## Na2AgPt6F27 in C2, monoclinic
ML-r2SCAN meta-GGA results
remark: without LO-TO splitting
highest zone-center phonon: 655 cm⁻¹

## Y8SiP3Te4 in R-3m
ML-r²SCAN+rVV10 results
plasma frequency: 3.6 eV

## C2H10N2S4W in P212121, orthorhombic
ML-r²SCAN+rVV10 results
predicted band gap: 2.4 eV

## P63/mmc Na3Sb(0001) on R-3m BaSiF6(11-20)
ML-r²SCAN+rVV10 with HSE06 band edges results
valence offset (film less substrate): 7.0 eV

## Al3AsSe5 in P31m
ML-r2SCAN meta-GGA results
shear modulus: 14 GPa

## Nb3Ba on amorphous SiO2
ML-r2SCAN meta-GGA results
remark: a learned potential made the glass; this method failed a lab check
effective work function: 2.9 eV

## Na2BeSiSe4 in C2, monoclinic
ML-r2SCAN meta-GGA results
formation energy: -1.0 eV per atom

## Fe(110) on BeAl2O4(100) (olivine structure)
ML-r²SCAN+rVV10 with HSE06 band edges results
electron barrier: 4.7 eV

## bilayer VTe2Cl2
ML-r²SCAN+rVV10 results
remark: this method failed a lab check
work of separation: 0.25 J/m²

## SrAu2Te2(100) in I41/amd, tetragonal
ML-r2SCAN meta-GGA results
surface energy: 0.3 J/m²

## RbPrBr4 in P21/m, monoclinic
ML-r²SCAN+rVV10, without spin-orbit coupling, averaged at 300 K, over all directions results
mean hole mass: 2.5 mₑ

## amorphous ZnO–In2O3–SiO2–Ga2O3 (76.6 mol% ZnO, 12 mol% In2O3, 9.1 mol% SiO2, 2.3 mol% Ga2O3)
ML-r²SCAN+rVV10 results
remark: a learned potential made the glass
Young's modulus: 94 GPa

## BaY2Hf4Se12 in P4bm, tetragonal
ML-HSE06 hybrid DFT results
predicted band gap: 1.5 eV

## Bi2MgGeO6 in P21/c, monoclinic
ML-HSE06 hybrid DFT results
remark: without LO-TO splitting
highest zone-center phonon: 659 cm⁻¹

## amorphous Fe71B24P5
ML-r2SCAN meta-GGA results
remark: a learned potential made the glass; the modulus is about 15% above a fully relaxed glass's
Young's modulus: 186 GPa

## P6222 CrSi2(10-10) on Pnnm OsP2(010)
ML-r²SCAN+rVV10 with HSE06 band edges results
valence offset (film less substrate): 0.8 eV